ML-DFT (r2SCAN) gives Y4VAl3 (Pmma) a largest spin moment within a sphere of 2.70 μB.
ML-r²SCAN+U predicts that SrFe2(SiO4)2 (P1) has a largest spin moment within a sphere of 3.83 μB.
ML-DFT (r2SCAN) gives ZnMnZrS4 (Imma) a largest spin moment within a sphere of 4.30 μB.
ML-DFT (r2SCAN) gives MoMn5Ir6 (P2/m) a largest spin moment within a sphere of 3.59 μB.
ML-r²SCAN+U predicts that Mn3Ga2Si3O12 garnet has a largest spin moment within a sphere of 4.40 μB.
ML-r²SCAN+U predicts that Gd2ZnMnO6 (C2/m) has a largest spin moment within a sphere of 6.85 μB.
ML-r²SCAN+U predicts that ScCrO4 (P4/nbm) has a largest spin moment within a sphere of 0.74 μB.
ML-r²SCAN+U gives NaCaCrF6 (Pnma) a largest spin moment within a sphere of 2.39 μB.